Properties predicted by machine learning for known or invented materials (not calculations):

[ML-r²SCAN+rVV10] Rh(001) deposited on HfC(001) (remark: this method failed a lab check): work of separation (WoS) = 3.80 J m-2
[ML-r²SCAN+rVV10 with HSE06 band edges] ZnCdSe2 (Pmn2_1), Se-site N, optimal growth conditions for forming the defect (remark: further charges may be stable): defect formation energy E^f for a mid-gap Fermi level = 2.33 eV